| Crystal | Space group | Case | Method | Remark | Result |
|---|---|---|---|---|---|
| bilayer Al2Te2S | - | - | ML-r²SCAN+rVV10 | this method failed a lab check | work of separation 0.227 J m⁻² |
| F-43m NbFeSb (110) contacted by Fm-3m NiSi2 (111) | - | - | ML-r²SCAN+rVV10 with HSE06 band edges | this method failed a lab check | n-type Schottky barrier height 0.47 eV |
| CaSi on 6H-SiC(0001) | - | - | ML-r²SCAN with HSE06 band edges | this method failed a lab check | n-type Schottky barrier height 0.57 eV |
| Pm-3m CsPbCl3 (100) contacted by Pm-3m HoHg (111) | - | - | ML-r²SCAN+rVV10 with HSE06 band edges | this method failed a lab check; 4f levels left out | n-type Schottky barrier height 0.26 eV |
| Cs7O2Br3 | P-1 | (111) surface | ML-DFT-r2SCAN | - | surface formation energy 0.13 J m⁻² |
| CaIn2As2 | P6_3/mmc | - | ML-DFT-HSE06 | - | predicted electronic band gap 0.51 eV |
| interface between BaSi6 and CdZnTe2 (110) | - | - | ML-DFT-r2SCAN | - | interfacial energy -0.64 J m⁻² |
| HfGeO4 (hafnium germanate) | I4_1/a | (001) face, from the bulk band edges | ML-DFT-HSE06 | - | ionization potential (IP) 8.83 eV |